Note: every value here is a machine-learned estimate of the named method's result; none was calculated or measured. Some random noise has been added.

Note that the ML-predicted HSE06 defect-pair binding energy (all species neutral, positive for attraction) for Zn occupying one Si site and Te substituting for Si on neighbouring sites in silicon is 2.5 eV.
If ML-predicted HSE06 is used for an interstitial Ti atom and one Ti atom in an interstitial position side by side in Ge (Fd-3m), the resulting neutral binding energy (referenced to the two isolated neutral defects, positive if pairing is favoured) is 1.3 eV.
The value we adopt for the ML-predicted r2SCAN+rVV10 relaxed separation work (lower of the values for leaving the impurity on the film or on the substrate) of the Pt(001)/tetragonal zirconia-type HfO2(101) junction incorporating 3.3 atoms of B per square nanometre (remark: this method failed a lab check: a work of adhesion's change between two substrates) is 1.87 J/m².
In the ML-predicted HSE06 description of a defect pair in SiC (P63mc) with Sb occupying one Si site next to one Zn atom in place of a host Si atom, the neutral-pair binding energy is 3.1 eV.
With the ML-predicted HSE06 functional, the neutral-pair binding energy (positive when the pair is more stable than its separate neutral parts) for the nearest-neighbour configuration of Se on the Ge sublattice and substitutional vanadium in germanium works out to 1.53 eV.
